Estimated by a model fitted to DFT

- Pd3Sn (110)/calcium zirconate (010) interface: ML-r2SCAN+rVV10 (remark: this method failed a lab check: work of separation) work of separation 1.37 J/m²